Learned estimates of DFT results (not simulated directly)

With ML-r2SCAN+rVV10, we obtain for amorphous Si55Zr28Ca17 oxide (remark: a learned potential made the glass) a formation energy of -3.24 eV/atom. Calculations on 94.7SiO2·5.3Bi2O3 glass with ML-r2SCAN+rVV10 (remark: a learned potential made the glass) yield a formation energy of -2.85 eV/atom. With ML-r2SCAN+rVV10, we obtain for amorphous Si81Mo19 oxynitride with 14% N (remark: a learned potential made the glass) a formation energy of -2.55 eV/atom. Calculations on As21Te15Se56S8 glass with ML-r2SCAN+rVV10 (remark: a learned potential made the glass) yield a formation energy of 0.03 eV/atom.